* Pd on GaN(10-10): ML-r2SCAN with HSE06 band edges (remark: this method failed a lab check) n-type Schottky barrier height 1.59 eV